Properties predicted by machine learning (not calculations):

Crystal & Space group & Theory & SOC-corrected cohesive energy [eV atom⁻¹] \\
\hline
ZnCdSn2As4 & R3m & ML-r²SCAN+rVV10 & 2.83 \\
SrScRhS$_{4}$ & #160 & ML-r2SCAN & 4.83 \\
Hf$_{6}$Ta$_{8}$TiPd & #156 & ML-r2SCAN & 6.63 \\
W$_{4}$GeC$_{2}$Se & #187 & ML-r2SCAN & 6.44 \\
PtSeO & #156 & ML-r²SCAN+rVV10 & 4.23 \\
Cu$_{2}$Ag$_{4}$Hg$_{3}$Pb$_{3}$Se$_{6}$S$_{6}$ & #8 & ML-r2SCAN & 2.66 \\
LaCu$_{2}$Al$_{5}$ & #71 & ML-r2SCAN & 4.15 \\
Pd$_{5}$Au$_{2}$Ga & #139 & ML-r2SCAN & 4.11 \\
Cu6GaSn & P-6m2 & ML-r2SCAN & 3.65 \\
Sc$_{5}$HfZn$_{4}$ & #123 & ML-r2SCAN & 3.50 \\
YNi$_{3}$Au$_{2}$ & #191 & ML-r2SCAN & 4.47 \\
Cu$_{5}$SeS$_{6}$ & #12 & ML-r2SCAN & 3.43 \\
Al3WAu & Cmcm & ML-r2SCAN & 4.55 \\
Ti$_{2}$MoAu$_{2}$ & #65 & ML-r2SCAN & 4.76 \\
Ti$_{2}$PdGeSi & #12 & ML-r2SCAN & 5.07 \\
Sr$_{4}$Rh$_{2}$Cu$_{5}$ & #10 & ML-r2SCAN & 3.48 \\